ML-r2SCAN+rVV10 gives BNO4 [#62] a widest phonon gap of 241 cm-1. ML-r2SCAN meta-GGA gives CdSb2 [#164] a widest phonon gap of 1 cm-1. ML-r2SCAN meta-GGA gives NdGa2 [#191] a widest phonon gap of 20 cm-1. ML-r2SCAN meta-GGA gives Be2ScSbO6 [#15] a widest phonon gap of 17 cm-1. ML-r2SCAN meta-GGA predicts that La3ScO6 [#148] has a widest phonon gap of 22 cm-1. ML-r2SCAN meta-GGA gives ZrMnFeP2 [#119] a widest phonon gap of 28 cm-1. ML-r2SCAN meta-GGA gives MgMn2Si3As3P3 [#24] a widest phonon gap of 24 cm-1. ML-r2SCAN+rVV10 gives Sr3Sn2Se5 [#1] a widest phonon gap of 3 cm-1. ML-r2SCAN meta-GGA gives BaVSeO6 [P312] a widest phonon gap of 25 cm-1. ML-r2SCAN+U gives NiCoCr4O8 [#216] a widest phonon gap of 17 cm-1. ML-r2SCAN+U+rVV10 predicts that ScSF3 [#8] has a widest phonon gap of 43 cm-1. ML-r2SCAN+rVV10 gives La3CrTe2 [Immm] a widest phonon gap of 8 cm-1. ML-r2SCAN+rVV10 gives CsInTe2 [I4/mcm] a widest phonon gap of 18 cm-1. ML-r2SCAN+rVV10 gives C16H10GaN6Al2 [#2] a widest phonon gap of 1373 cm-1. ML-r2SCAN+rVV10 gives Sr2ZnSbP [#11] a widest phonon gap of 110 cm-1. ML-r2SCAN+rVV10 gives Cu2BeSnTe4 [#121] a widest phonon gap of 198 cm-1. ML-r2SCAN meta-GGA predicts that SrCaZnP2O8 [#12] has a widest phonon gap of 257 cm-1. ML-r2SCAN meta-GGA gives Ga5AsN6 [#36] a widest phonon gap of 61 cm-1. ML-r2SCAN meta-GGA predicts that HfIn2RuO7 [#198] has a widest phonon gap of 22 cm-1. ML-r2SCAN meta-GGA gives Li2Se2O7 [P-1] a widest phonon gap of 182 cm-1. ML-r2SCAN meta-GGA gives ScRuIrGa [#216] a widest phonon gap of 16 cm-1. ML-r2SCAN meta-GGA predicts that TiGe [#61] has a widest phonon gap of 3 cm-1. ML-r2SCAN meta-GGA predicts that ScMn2Ga4B [#65] has a widest phonon gap of 183 cm-1. ML-r2SCAN+rVV10 gives C10H12O14Ga2 [P-1] a widest phonon gap of 1384 cm-1.